hexagonal Bi1 Cu1 La1 (#186) by ML-r2SCAN+rVV10 → intraband plasma frequency 1.49 eV
cubic Ga12 Ge3 Pt3 Sr1 (#201) by ML-r2SCAN meta-GGA → intraband plasma frequency 3.49 eV